Surrogate-model predictions

{"formula": "β-Ga2O3", "case": "interstitial In atom carrying total charge +1", "xc": "ML-HSE06", "activation energy for migration [eV]": 0.85}
{"formula": "beta-Si3N4", "case": "As on Si's site next to Ta on Si's site", "xc": "ML-estimated HSE06", "binding energy (positive if they attract) (As_Si(-1) + Ta_Si(-1) → As_Si–Ta_Si(-2)) [eV]": 1.1}